## Ni host with Cr solute at T = 800 K
ML-r2SCAN results
free energy of grain boundary segregation: -0.2 eV